Estimated by a model fitted to DFT

Within ML-predicted r²SCAN+rVV10, a film of cubic HfB12 (100) on hexagonal Mo2GaC (0001) is found to have a work of separation of 5.3 J/m².

a film of cubic Nb3Te (100) on cubic CuS2 (100) was studied in ML-predicted r²SCAN+rVV10, where its work of separation equals 3.7 J/m².